At the ML-r²SCAN+rVV10 level, monoclinic PtSn$_6$F$_{16}$ (C2/c) shows a predicted least direct gap with spin-orbit coupling of 3.09 eV.

At the ML-r²SCAN+rVV10 level, monoclinic BaScGaTe$_4$ (P2$_1$/m) shows a predicted least direct gap with spin-orbit coupling of 0.51 eV.